{"formula": "Al₁₀VCrPt₈", "sg": "Pmmm", "xc": "ML-r2SCAN", "average interband contribution to Im(ε) in the 800–2500 nm range": 34.8}
{"formula": "BaGaGe", "sg": "P6̄m2", "xc": "ML-r2SCAN", "resistivity–mean free path product along the worst axis [×10⁻¹⁶ Ω m²]": 46.2}
{"formula": "Zn₅VO₆", "sg": "C2/m", "xc": "ML-r2SCAN+U", "bulk/shear modulus ratio": 2.65}
{"formula": "Sn(HTaO₃)₂", "sg": "P3̄", "xc": "ML-r2SCAN+rVV10", "hydrostatic pressure coefficient of the energy gap [meV/GPa]": -64}
{"formula": "Na6CuSi2O8", "sg": "P-1", "case": "neutral O vacancy, O-rich", "xc": "ML-r2SCAN", "E_f (unrelaxed) [eV]": 5.3}
{"formula": "H₃MnC", "sg": "I4/mcm", "xc": "ML-r2SCAN", "bare intraband plasma frequency ħω_p [eV]": 2.49}
{"formula": "Ge₃O₄", "sg": "Cmmm", "case": "for T = 300 K", "xc": "ML-r2SCAN+U", "heat-capacity-weighted mean anharmonic linewidth relative to frequency (%)": 2.21}
{"formula": "YIrO₄", "sg": "Cc", "xc": "ML-r2SCAN", "index of refraction (n)": 3.51}